Crystal, Space group, System, Method, Result
Hg2SiSe4, #121, -, ML-r²SCAN+rVV10, "lattice contribution to the thermal conductivity at 300 K (directional average, single isotope per element, r2SCAN + BTE) 0.65 W/mK"
KBaAsO4, Pnma, at 300 K, ML-r2SCAN, κ_L (isotopically pure) 1.01 W/mK
Ca5MnSe6, #12, -, ML-r2SCAN, "lattice contribution to the thermal conductivity at 300 K (directional average, single isotope per element, r2SCAN + BTE) 4.0 W/mK"
Ag(BF4)3, R3c, at 300 K, ML-r2SCAN, κ_L (isotopically pure) 0.93 W/mK
BaPdP2O7, #62, temperature: 300, ML-r²SCAN+rVV10, "lattice contribution to the thermal conductivity at 300 K (directional average, single isotope per element, r2SCAN + BTE) 2.52 W/mK"
Mg2Cu3O5, #65, at T = 300 K, ML-r2SCAN, κ_L (isotopically pure) 13.0 W/mK
CoSn(LaO3)2, #148, at T = 300 K, ML-r²SCAN+U, κ_L (isotopically pure) 2.34 W/mK
Ag6Cd3Co4Te9S3, #146, temperature: 300, ML-r2SCAN, "lattice contribution to the thermal conductivity at 300 K (directional average, single isotope per element, r2SCAN + BTE) 0.71 W/mK"
Na20GdU3O24, #12, at T = 300 K, ML-r2SCAN, κ_L (isotopically pure) 2.37 W/mK
SrMgSi2O6, #4, temperature: 300, ML-r2SCAN, "lattice contribution to the thermal conductivity at 300 K (directional average, single isotope per element, r2SCAN + BTE) 2.89 W/mK"
Li2HoYTe4, #164, at T = 300 K, ML-r²SCAN+rVV10, κ_L (isotopically pure) 2.58 W/mK
CdGaAgPbS5, I-42d, temperature: 300, ML-r²SCAN+rVV10, "lattice contribution to the thermal conductivity at 300 K (directional average, single isotope per element, r2SCAN + BTE) 1.24 W/mK"
C14H21NO, #4, -, ML-r2SCAN, "lattice contribution to the thermal conductivity at 300 K (directional average, single isotope per element, r2SCAN + BTE) 1.41 W/mK"
YSbSi2As8Te6, #2, temperature: 300, ML-r2SCAN, "lattice contribution to the thermal conductivity at 300 K (directional average, single isotope per element, r2SCAN + BTE) 0.96 W/mK"
SrCa8As3P3, #8, at T = 300 K, ML-r²SCAN+rVV10, κ_L (isotopically pure) 1.38 W/mK
Mg2SO5, R-3c, temperature: 300, ML-r2SCAN, "lattice contribution to the thermal conductivity at 300 K (directional average, single isotope per element, r2SCAN + BTE) 9.7 W/mK"
AgGaGeS4, #82, at T = 300 K, ML-r2SCAN, κ_L (isotopically pure) 2.68 W/mK
Mg12Te9Se2S, #2, at T = 300 K, ML-r²SCAN+rVV10, κ_L (isotopically pure) 2.74 W/mK
Li6Zn3Ge3O4N4Br4, #82, temperature: 300, ML-r2SCAN, "lattice contribution to the thermal conductivity at 300 K (directional average, single isotope per element, r2SCAN + BTE) 5.4 W/mK"
Mg4Te3S, #160, -, ML-r²SCAN+rVV10, "lattice contribution to the thermal conductivity at 300 K (directional average, single isotope per element, r2SCAN + BTE) 8.0 W/mK"
Sr2Zr7O16, #148, at T = 300 K, ML-r2SCAN, κ_L (isotopically pure) 6.0 W/mK
C16H14N2O4Pb, #15, at T = 300 K, ML-r2SCAN, κ_L (isotopically pure) 1.12 W/mK
Cs18Rb2Mg8Ga3Sb15, P21/m, temperature: 300, ML-r²SCAN+rVV10, "lattice contribution to the thermal conductivity at 300 K (directional average, single isotope per element, r2SCAN + BTE) 0.314 W/mK"
YInOS2, #129, at T = 300 K, ML-r²SCAN+rVV10, κ_L (isotopically pure) 6.0 W/mK
LiBaAsO4, #159, at T = 300 K, ML-r2SCAN, κ_L (isotopically pure) 1.45 W/mK
Y2Te2Se, #164, at T = 300 K, ML-r2SCAN, κ_L (isotopically pure) 3.5 W/mK
GaIn3Sb4, P-43m, temperature: 300, ML-r²SCAN+rVV10, "lattice contribution to the thermal conductivity at 300 K (directional average, single isotope per element, r2SCAN + BTE) 12.4 W/mK"
Sr6PrSc(BO3)6, #2, at T = 300 K, ML-r2SCAN, κ_L (isotopically pure) 1.57 W/mK
Mg2HgZn2Se5, #44, -, ML-r2SCAN, "lattice contribution to the thermal conductivity at 300 K (directional average, single isotope per element, r2SCAN + BTE) 2.54 W/mK"
Ba2Li9P3O15, #13, at T = 300 K, ML-r2SCAN, κ_L (isotopically pure) 1.66 W/mK
Ba3Ca2I6Cl4, #78, at T = 300 K, ML-r²SCAN+rVV10, κ_L (isotopically pure) 0.52 W/mK
BaCa2O3, Pmma, -, ML-r2SCAN, "lattice contribution to the thermal conductivity at 300 K (directional average, single isotope per element, r2SCAN + BTE) 4.2 W/mK"